Estimates, from a fitted model

For each compound: ML-estimated Young's modulus [GPa]; ML-estimated enthalpy of formation [eV per atom]
Ta0.94V0.06C: 513 -0.72
Ta0.62V0.38C: 503 -0.67
tetragonal Zr2Fe0.03Ni0.97 (No. 140): 71 -0.36
EuFe(SbO4)2: 192 -2.1
Pd0.2Pt0.8: 173 0.00
Er0.627Sm0.04Yb0.667Lu0.667Si2O7: 192 -3.5
MgCo2Ge2 (P4/mbm): 169 -0.26
As2.4Ni2Ge0.6: 141 -0.30
Dy2Co2Si2Ge: 170 -0.77
La3PO7: 130 -3.6
AlCMo2: 280 -0.23
Ti0.4Nb0.6C: 510 -0.9
Pd0.5Ir0.5: 311 0.07
Ti0.6W0.4C: 521 -0.69
Y2Lu16.4Cl0.6: 69 -0.19
Ca0.0324Ta0.5076Fe0.37Al0.09: 225 -0.17
TbFe10W2: 218 0.00
Sm2Si2Mg: 135 -0.74
cubic TiTa4CN4 (No. 225): 457 -1.2
Mn2SnAl4C4: 214 -0.24
Ti3Si0.89Ge0.11C2: 334 -0.9
Ti0.7Nb0.3B2: 590 -1.0
BiCo: 144 0.10
tetragonal TbAg9Te6 (No. 87): 40.9 -0.36